Estimates for ideal, clean interfaces

compound & method & remark & result \\
\hline
BaAg5(0001) [P6/mmm] deposited on Zr3Al3C5(0001) [P63/mmc] & ML-estimated r2SCAN+rVV10 & - & work of separation per unit area 2.13 J/m² \\
V8N(100) [P42/mnm] deposited on NbAs2(10-1) [C2/m] & ML-estimated r2SCAN+rVV10 & - & work of separation per unit area 3.39 J/m² \\
ScPt3(110) [Pm-3m] deposited on MnIr(110) [P4/mmm] & ML-estimated r2SCAN+rVV10 & - & work of separation per unit area 4.6 J/m² \\
Pm-3m SrTl(100) on Fm-3m Al(111) & ML-estimated r2SCAN+rVV10 & - & work of separation per unit area 1.39 J/m² \\
CaCd2Sb2(01-11) [P-3m1] deposited on Mg3Sb2(10-11) [P-3m1] & ML-estimated r2SCAN+rVV10 & - & work of separation per unit area 0.58 J/m² \\
Ba3TiS5(001) [I4/mcm] deposited on SrHfO3(101) [Pnma] & ML-estimated r2SCAN+rVV10 & - & work of separation per unit area 1.1 J/m² \\
CaSnO3(100) [Pnma] deposited on NaLuS2(10-14) [R-3m] & ML-estimated r2SCAN+rVV10 & - & work of separation per unit area 1.1 J/m² \\
Re(0001) on Ta2B(101) (CuAl2 structure) & ML-estimated r2SCAN+rVV10 & this method has passed no lab check, and failed one on pairs that react & interface separation energy 5.08 J/m² \\
P-6m2 MoP(0001) on Im-3m Mo(110) & ML-estimated r2SCAN+rVV10 & - & work of separation per unit area 5.56 J/m² \\
Pr2O2Te(103) [I4/mmm] deposited on ZnTe(110) [F-43m] & ML-estimated r2SCAN+rVV10 & - & work of separation per unit area 0.52 J/m² \\
Co2AlSi2(01-11) [P-3m1] deposited on HfH2(101) [I4/mmm] & ML-estimated r2SCAN+rVV10 & - & work of separation per unit area 2.69 J/m² \\
Nb5Se4(110) [I4/m] deposited on AlO2H(100) [Pnma] & ML-estimated r2SCAN+rVV10 & this method failed a lab check: work of separation & work of separation per unit area 0.42 J/m² \\
W(110) [Pm-3n] deposited on MoP(10-11) [P-6m2] & ML-estimated r2SCAN+rVV10 & - & work of separation per unit area 4.41 J/m² \\
BiAlO3(11-20) [R3c] deposited on TlBr(110) [Pm-3m] & ML-estimated r2SCAN+rVV10 & - & work of separation per unit area 0.7 J/m² \\
Ir(001) on a ScPO4(100) (zircon type) substrate & ML-estimated r2SCAN+rVV10 & this method failed a lab check: a work of adhesion's change between two substrates & interface separation energy 0.94 J/m² \\
Ir(111) [Fm-3m] deposited on Co2MnSn(100) [Fm-3m] & ML-estimated r2SCAN+rVV10 & - & work of separation per unit area 5.06 J/m² \\
P6/mmm YGa2(0001) on I4/mcm Ta5Si3(211) & ML-estimated r2SCAN+rVV10 & - & work of separation per unit area 2.83 J/m² \\
YH2(111) [Fm-3m] deposited on Zr2Si(211) [I4/mcm] & ML-estimated r2SCAN+rVV10 & - & work of separation per unit area 1.86 J/m² \\
Li(110) on a BeO(11−20) (wurtzite type) substrate & ML-estimated r2SCAN+rVV10 & this method failed a lab check: a work of adhesion's change between two substrates & interface separation energy 0.76 J/m² \\
W(111) [Pm-3n] deposited on MoGe2(001) [Pnma] & ML-estimated r2SCAN+rVV10 & - & work of separation per unit area 5.58 J/m² \\
VRh3(100) [Pm-3m] deposited on NaInS2(10-14) [R-3m] & ML-estimated r2SCAN+rVV10 & this method failed a lab check: work of separation & work of separation per unit area 2.22 J/m² \\
Pd(111) on an YVO4(110) (zircon type) substrate & ML-estimated r2SCAN+rVV10 & this method failed a lab check: a work of adhesion's change between two substrates & interface separation energy 0.89 J/m² \\
HfO2(100) [P42/nmc] deposited on Zn2PN3(100) [Cmc21] & ML-estimated r2SCAN+rVV10 & - & work of separation per unit area 1.62 J/m² \\
I4/mcm Ta2B(001) on P4/mmm TiAl(110) & ML-estimated r2SCAN+rVV10 & - & work of separation per unit area 4.46 J/m² \\